Estimates for ideal, clean interfaces

When a fcc Pb(100)/orthorhombic Mo2C(111) junction is calculated with ML-r2SCAN+rVV10, the separation work is 2.4 J/m².